Neural-network predictions for known or invented materials (not first-principles results).

| Compound | Symmetry | System | Theory | Remark | Result |
|---|---|---|---|---|---|
| amorphous As31Ge11Si6S46Te6 | - | - | ML-r2SCAN+D3 | a learned potential made the glass | predicted bandgap energy with band tails omitted 1.85 eV |
| interface between RuAl (110) and VB (101) | - | - | ML-r2SCAN+rVV10 | this method failed a lab check | work of separation 4.45 J m⁻² |
| tetragonal Cs2KGa9 | I-4m2 | - | ML-DFT-r2SCAN | - | bulk modulus B 39.6 GPa |
| a-La18Zr16.2Y2.6O63.2 | - | - | ML-DFT-r2SCAN | a learned potential made the glass | static relative permittivity 24.4 |
| interface between Pb (001) and InTaO4 (010) | - | - | ML-r2SCAN+rVV10 | this method failed a lab check | work of separation 0.62 J m⁻² |
| triclinic Ba3Nb4CrNi3SbO18 | P-1 | - | ML-r2SCAN+U | without LO-TO splitting | highest Γ-point phonon frequency 819 1/cm |
| Er3O4H | Cmcm | - | ML-DFT-r2SCAN | - | optical permittivity ε_opt 3.86 |
| tetragonal Ti3Ir2SnO | P4/nmm | - | ML-DFT-HSE06 | - | predicted band gap E_g 0.00 eV |
| Sb31TcAs16TeS31 | Pm | - | ML-r2SCAN+rVV10 | - | shear modulus μ 17.9 GPa |
| K2PtO3 | Fddd | - | ML-DFT-HSE06 | - | predicted band gap E_g 2.75 eV |
| monoclinic Ba2GeSe3 | C2/c | - | ML-r2SCAN+rVV10 | - | predicted band gap E_g 2.21 eV |
| monoclinic NaGaMo2O8 | C2/c | - | ML-DFT-HSE06 | - | predicted band gap E_g 5.04 eV |
| monoclinic LaBi3O6 | Cm | - | ML-DFT-r2SCAN | - | effective mass of electrons 0.70 m₀ |
| hexagonal La2Pd6Bi3 | P-62m | - | ML-DFT-r2SCAN | - | ΔH_f -0.64 eV per atom |
| MoCuSi | Pnma | neutral Si vacancy, Si-rich | ML-DFT-r2SCAN | - | formation energy 2.24 eV |
| P4/nmm LaOCl (001) with a P6_3/mmc MnBi (10-10) overlayer | - | - | ML-r2SCAN+rVV10 with HSE06 band edges | this method failed a lab check | n-type Schottky barrier 1.88 eV |